Values estimated by a neural network for real and hypothetical materials

When FeAl on CdSe(000-1) is calculated with ML-DFT-r2SCAN, the interfacial energy σ is 0.45 J/m^2.
When a hafnium carbide/cadmium telluride (001) Schottky junction is calculated with ML-DFT-r2SCAN, the interfacial energy σ is 1.01 J/m^2.
When a Zr5Si3/gallium nitride (10-10) Schottky junction is calculated with ML-DFT-r2SCAN, the interfacial energy σ is 0.70 J/m^2.
We ran ML-DFT-r2SCAN on a Ta2Co/boron phosphide (001) Schottky junction and found that its interfacial energy σ is 1.24 J/m^2.
We ran ML-DFT-r2SCAN on a thulium/zinc telluride (001) Schottky junction and found that its interfacial energy σ is -1.79 J/m^2.
When CuS2 on Si(001), with segregated Se is calculated with ML-DFT-r2SCAN, the interfacial energy σ is -0.24 J/m^2.
When a vanadium/zinc oxide (000-1) Schottky junction is calculated with ML-DFT-r2SCAN, the interfacial energy σ is -2.80 J/m^2.
When a V3Rh/gallium phosphide (110) Schottky junction is calculated with ML-DFT-r2SCAN, the interfacial energy σ is 0.68 J/m^2.
We ran ML-DFT-r2SCAN on PtBi on AlGaAs2(001) and found that its interfacial energy σ is 0.62 J/m^2.
When a LaRu2/4H-SiC(0001) Schottky junction is calculated with ML-DFT-r2SCAN, the interfacial energy σ is 0.72 J/m^2.
We ran ML-DFT-r2SCAN on an iridium/gallium antimonide (100) Schottky junction and found that its interfacial energy σ is 0.68 J/m^2.
We ran ML-DFT-r2SCAN on TaCr2 on InAlAs2(001) and found that its interfacial energy σ is 1.00 J/m^2.
We ran ML-DFT-r2SCAN on an Y5Ge3/c-BN(001) Schottky junction and found that its interfacial energy σ is 2.81 J/m^2.
We ran ML-DFT-r2SCAN on ScPd2Ga on AlAs(110) and found that its interfacial energy σ is 0.52 J/m^2.
We ran ML-DFT-r2SCAN on a titanium trialuminide/O-terminated diamond(111) Schottky junction and found that its interfacial energy σ is -6.04 J/m^2.
When CaSn3 on Ga2AsP(110) is calculated with ML-DFT-r2SCAN, the interfacial energy σ is 0.22 J/m^2.
We ran ML-DFT-r2SCAN on a beryllium/F-terminated diamond(110) Schottky junction and found that its interfacial energy σ is -3.35 J/m^2.
When a Ta2Ni/boron arsenide (110) Schottky junction is calculated with ML-DFT-r2SCAN, the interfacial energy σ is 1.10 J/m^2.
When WSi2 on CdZnTe2(001) is calculated with ML-DFT-r2SCAN, the interfacial energy σ is 2.09 J/m^2.
We ran ML-DFT-r2SCAN on Ti5Sn3 on β-Ga2O3(100) and found that its interfacial energy σ is -2.45 J/m^2.
We ran ML-DFT-r2SCAN on a Pd3Sn/germanium(110) Schottky junction and found that its interfacial energy σ is 0.28 J/m^2.
We ran ML-DFT-r2SCAN on a ScRh/zinc sulfide (001) Schottky junction and found that its interfacial energy σ is 0.00 J/m^2.
We ran ML-DFT-r2SCAN on Ni2Si on AlAs(001) and found that its interfacial energy σ is 1.54 J/m^2.
We ran ML-DFT-r2SCAN on an erbium monosilicide/germanium(100) Schottky junction and found that its interfacial energy σ is 0.17 J/m^2.
We ran ML-DFT-r2SCAN on a HfRh3/gallium antimonide (110) Schottky junction and found that its interfacial energy σ is 0.33 J/m^2.
When an yttrium monosilicide/gallium arsenide (100) Schottky junction is calculated with ML-DFT-r2SCAN, the interfacial energy σ is -0.58 J/m^2.
When a Sc3Si5/aluminum arsenide (001) Schottky junction is calculated with ML-DFT-r2SCAN, the interfacial energy σ is 0.35 J/m^2.
When a hafnium disilicide/gallium nitride (10-10) Schottky junction is calculated with ML-DFT-r2SCAN, the interfacial energy σ is 0.62 J/m^2.
We ran ML-DFT-r2SCAN on a CoGa3/AlGaN2(10-10) Schottky junction and found that its interfacial energy σ is 1.58 J/m^2.
We ran ML-DFT-r2SCAN on a barium monosilicide/InAlP2(110) Schottky junction and found that its interfacial energy σ is -0.41 J/m^2.
When a scandium monoselenide/gallium arsenide (110) Schottky junction is calculated with ML-DFT-r2SCAN, the interfacial energy σ is 0.14 J/m^2.
We ran ML-DFT-r2SCAN on an AuCu/zinc oxide (0001) Schottky junction and found that its interfacial energy σ is 1.06 J/m^2.